Estimates, from a fitted model

For each compound: ML-estimated thermal conductivity κ [W/(m K)]; ML-estimated bulk modulus [GPa]; ML-estimated Debye temperature [K]; ML-estimated melting temperature [K]
Mg10In2Se7S6: 1.9 52 280 1500
Pb₀.₂Sn₀.₈S: 0.63 36.5 210 1000
Si₀.₉₆Ge₀.₀₄O₂: 4.9 42.9 570 1400
AlTlS₂: 1.1 33.2 200 1100
Pt3CsP7: 6.6 97 290 1500
Ga₂InAs₃: 9 68 300 1300
Cd₂Ge₀.₁₂Si₀.₈₈ (Fm3̄m): 5.7 63 260 830
F₃P: 1.7 5.1 160 180
MnAsS3: 2.8 32.0 250 930
Sm₅K₁₁ (P2₁/m): 11 6.5 100 560
ordered HgTe₀.₅Se₀.₅: 1.0 48.2 140 970
MgPAsGe (I4̄2d): 10 66 330 1200
HSm(SO₄)₂: 1.9 59 370 900
SnTe₀.₈Se₀.₂: 1.6 40.7 200 1000
BaGa4O7: 3.5 105 400 1900
FeZrF₇: 2.9 15.4 320 940
Cu(InSe₂)₂: 2.5 38.0 200 1200
GaSiTe3: 1.1 32.9 180 890
Tb₂As₄O₁₃: 5.6 129 480 1500
Gd₂.₉Pb₀.₁Fe₅O₁₂: 4.1 156 490 1800
CsSm(WO4)2 (Pbcn): 2.0 80 280 1500
Zr0.68Ti0.32FeSb: 4.9 123 330 1700
Sc₀.₇₅B₂.₂₅N₃.₇₁O₀.₂₂: 13 106 700 1500
Sc₆Sb₂Ru: 2.7 78 300 1800
BaAl2SiSe6: 0.73 35.8 230 1300
K₄IrO₄: 1.7 36.0 250 1100
SrSi3I12Cl2: 0.48 11.3 110 480
Hg(GaO2)2: 4.2 160 330 1400
CoCuSb₂: 28 96 270 1100
AsClH₆O₄ (I4̄2d): 1.1 16.8 280 420
Al₀.₇In₀.₃As: 9 71 330 1500
Ge₃IrSe₃O₁₂Cl₃: 2.4 32.2 270 840